ML-DFT-r2SCAN gives SiO2/HfO2 (amorphous, oxide dipole layer with La/Na = 50/50, La + Na dose: 10.9×10¹⁴ atoms/cm²) (remark: a learned potential made the glass; this method failed a lab check; the HfO2 is largely crystalline) a Vt shift of -1.20 V.
ML-r²SCAN+U gives Tl2Mn3Sn(PO4)6 [P1] a me* of 3 mₑ.
ML-r²SCAN+rVV10 predicts that the MgCdS2 (0001) surface [R3m] has an ionization potential of 6.1 eV.
ML-r²SCAN+rVV10 gives Al0.65Si0.31B0.04O1.655 glass (remark: a learned potential made the glass) a formation energy relative to the pure elements of -3.1 eV atom⁻¹.
ML-DFT-PBEsol gives the (100) surface of Hf3FeGe3 [C2/m] a work function of 3.9 eV.
ML-DFT-HSE06 predicts that KBa4Y2Zr3PdN7 [P-1] has an estimated E_gap of 0.1 eV.
ML-DFT-r2SCAN gives La0.62Y0.38O1.5 glass (remark: a learned potential made the glass) an estimated electronic band gap taking tail states into account of 3.7 eV.
ML-DFT-r2SCAN gives LaSc3Al3SiPt2 [R-3] a plasma energy ħω_p of 2.4 eV.